Estimated by a model fitted to DFT

crystal	space group	case	method	result
monoclinic ZrO2	P21/c	Nb on Zr's site next to Se on O's site	estimated hybrid DFT (HSE06)	binding energy (positive if they attract) (Nb_Zr(-1) + Se_O(0) → Nb_Zr–Se_O(-1)) 0.46 eV
2H-AlN	-	defect pair of the nitrogen self-interstitial and an interstitial carbon atom	ML-predicted hybrid DFT (HSE06)	binding energy (positive if they attract) (between neutral defects) 2.58 eV